Cd<sub>6</sub>FeCuBi<sub>2</sub>Pt<sub>6</sub> (#156), (11-20) facet | ML-r²SCAN | work function Φ: 4.4 eV
Ga (#225), Zn as a dilute alloying solute | ML-r²SCAN | heat of solution ΔH<sub>sol</sub> from the pure element: 0.2 eV
melt-quenched amorphous AsTeSe (atomic ratio As:Te:Se = 25:5:70) | ML-r2SCAN+rVV10 (remark: a learned potential made the glass) | Young modulus: 14 GPa
MgMoN2 (P63/mmc), S on N's site | ML-HSE06 (remark: further charges may be stable) | charge-state transition level (+1/0) referenced to the VBM: 1.1 eV
CuPd(110) on OsB2(210) (ruthenium diboride structure) | ML-r2SCAN+rVV10 (remark: this method failed a lab check) | ideal work of separation: 3.4 J/m2
lithium beryllium cobalt selenide (LiBe<sub>2</sub>CoSe<sub>4</sub>) (#31), neutral V<sub>Se</sub> defect, Se-rich conditions | ML-r²SCAN | energy of formation: 2.7 eV
La2ZnO4 (Cmce) | ML-r2SCAN+U+rVV10 | heat of formation: -3.1 eV per atom
Pd<sub>2</sub>As contact to F-terminated diamond (110) | ML-r²SCAN | interface energy E<sub>int</sub>: -3.8 J/m2
CaIr2GaAs (P4/nmm) | ML-r²SCAN | shear elastic modulus: 48 GPa
intermetallic Ba<sub>2</sub>Ag<sub>2</sub>Au<sub>3</sub> (#63), (130) facet | ML-PBEsol | surface formation energy: 0.6 J/m2
intermetallic PtZn<sub>2</sub>Pd (#12) | ML-r²SCAN | bare plasma frequency ω<sub>pl</sub>: 6.7 eV
lead palladium molybdenum oxide (Pb<sub>2</sub>PdMoO<sub>6</sub>) (#11) | ML-r2SCAN+rVV10 | effective mass (holes): 1.8 m0